Estimates, from a fitted model

For each compound: ML-estimated smallest direct gap [electronvolts]; ML-estimated fundamental band gap [electronvolts]; ML-estimated polycrystalline shear modulus [gigapascals]
Ge₀.₃₆Cd₀.₆₄Se is 1.83 1.6 17
Rb2In2TeS3 is 2.87 2.7 11
Rb3AlSi1.9Ti0.1O7 is 5.44 5.6 32
Cs2AgInBr5.3I0.7 is 2.09 2.4 10
NbAg3Se4 is 2.43 2.0 11
PdH16C6N12Cl6 is 3.13 2.8 5.8
Na₂Ge₂Te₅ (C2/c) is 0.84 1.1 7.8
Br₇K₂PtRb is 2.40 1.7 6.4
K₂ZnO₂ (P2₁/c) is 4.01 3.6 19
NF₅ is 7.26 7.1 3.9
Li2SrGeO4 is 6.30 5.7 50
Fe₁.₀₈Se₀.₄₂Te₀.₅₈ is 0.74 0.56 20
LaSeCl is 2.76 2.6 30
NdGaS3 is 2.84 2.3 33
Rb2AgBiBr1.09I4.91 is 2.13 2.0 7.6
GaSi₃As₃ is 1.49 1.3 39